Predictions of a model fitted to DFT for real and hypothetical materials (not calculations)

Task: estimate the ML-r²SCAN result for glassy LaWZrOx (La:W:Zr = 46:36:18) (remark: a learned potential made the glass).
Answer: static dielectric constant 18.0

Q: What does ML-r²SCAN+rVV10 give for the cubic zirconium nitride (100)/cubic indium phosphide (110) interface, lattice match 2 (remark: this method failed a lab check)?
A: The work of separation is 1.28 J/m².

Task: estimate the ML-r²SCAN+rVV10 with HSE06 band edges result for cubic MgAg(100) on top of tetragonal InGaSb2(100) [zincblende (110)] (remark: this method failed a lab check).
Answer: electron barrier 0.03 eV

Task: estimate the ML-r²SCAN result for Ni3Si on Ga2AsP(001).
Answer: interface energy 1.18 J/m²

Task: estimate the ML-r²SCAN+rVV10 result for amorphous As21Pb19Se60 (remark: a learned potential made the glass).
Answer: formation energy -0.16 eV/atom

Q: What does ML-r²SCAN+rVV10 with HSE06 band edges give for MAX-phase Ti2AlN(0001) on top of rhombohedral antimony triiodide (10-11) (remark: this method failed a lab check)?
A: The electron barrier is 0.83 eV.

Task: estimate the ML-r²SCAN result for the (Ca_Ir + Ir_Ca) defect complex in AgCaF6Ir [P-31c] (charge: 0).
Answer: energy to exchange two nearby atoms 1.42 eV

Q: What does ML-r²SCAN give for a neutral iridium vacancy (VIr) in rutile-type iridium oxide (Ir-rich)?
A: The formation energy is 3.91 eV.